About these data: all values are estimated by a machine-learned model of the named method and are neither calculated nor measured. Some random noise has been added.

Property: relaxed work of separation (cost per unit area of detaching the film, with the impurity on the more favourable face); system: Ni(001)/Pd-terminated PdCoO2(0001) (delafossite type) with 9.4 atoms of carbon per square nanometre between film and substrate (remark: not checked against measurements); ML-r2SCAN value: about 3.7 J/m^2.
As for Zn(0001) on B-terminated W2B(001) (CuAl2 type) with oxygen at a coverage of 0.20 ML where the two meet (remark: not checked against measurements), the interfacial work of separation with ML-r2SCAN comes out at 1.2 J/m^2.
The value we adopt for the ML-r²SCAN+rVV10 work of separation (relaxed, with the impurity staying on whichever surface gives the lower energy) of a film of Sn(100) on Hf-terminated HfB2(0001) (aluminium diboride type) with carbon at a coverage of 0.60 ML at the interface (remark: this method has passed no lab check, and failed one on pairs that react) is 2.5 J/m^2.
For the Ru(0001)/MoO2(100) (tugarinovite type) junction incorporating 12.2 phosphorus atoms per square nanometre (remark: not checked against measurements), ML-r2SCAN gives the relaxed separation work (lower of the values for leaving the impurity on the film or on the substrate) as about 0.64 J/m^2.
If you need the impurity-modified work of separation for HfO2(101) (tetragonal zirconia structure) coated with Nb(110), with carbon impurities at 3.0e14 cm⁻² at the boundary (remark: this method failed a lab check: a work of adhesion's change between two substrates), ML-r²SCAN+rVV10 gives about 2.06 J/m^2.
We consider TaN-terminated TaN(0001) (ε-TaN structure) covered first with 2.1 atoms of chlorine per square nanometre and then with Na(110) (remark: not checked against measurements), for which the ML-r2SCAN relaxed work of separation (impurity left on the energetically preferred surface) is 1.64 J/m^2.
For the work of separation (relaxed, with the impurity staying on whichever surface gives the lower energy) for Bi(0001) on HfSi2(111) (C49 type) with 7.0 boron atoms per square nanometre trapped beneath the film (remark: this method has passed no lab check, and failed one on pairs that react), the ML-r²SCAN+rVV10 value is 0.97 J/m^2.
If you need the relaxed work of separation for Sn(100) in contact with Pd2Si(11-21) (Fe2P type) across an interface containing 1.2e15 atoms/cm² of hydrogen (remark: this method has passed no lab check, and failed one on pairs that react), ML-r²SCAN+rVV10 gives 0.90 J/m^2.
The ML-r²SCAN+rVV10 functional places the work of separation after relaxation for W(110) on N-terminated TaN(10-12) (tungsten carbide structure) with 7.0 atoms of hydrogen per square nanometre between them (remark: this method has passed no lab check, and failed one on pairs that react) at about 3.0 J/m^2.
In ML-r2SCAN, the relaxed work of adhesion associated with a film of In(101) on YAlO3(100) (orthorhombic perovskite type) with a sheet density of 4.4e14 nitrogen atoms per cm² at the interface (remark: not checked against measurements) is about 0.71 J/m^2.
Note that the ML-r²SCAN+rVV10 work of separation after relaxation for the Au(111)/HfN(110) (rock salt type) boundary decorated with boron at an areal density of 4.9 nm^-2 (remark: this method has passed no lab check, and failed one on pairs that react) is about 3.4 J/m^2.
For a film of Pt(111) on La-terminated La2SiO5(010) (X1 oxyorthosilicate type) with 8.1e14 titanium atoms per square centimetre at the interface (remark: this method failed a lab check: a work of adhesion's change between two substrates), the ML-r²SCAN+rVV10 relaxed film-substrate work of separation is 1.6 J/m^2.
The ML-r²SCAN+rVV10 relaxed separation work for an interface holding magnesium at a dose of 7.2e14 cm^-2 between Au(111) and Ti-terminated TiB2(0001) (aluminium diboride type) (remark: this method has passed no lab check, and failed one on pairs that react) is 3.29 J/m^2.
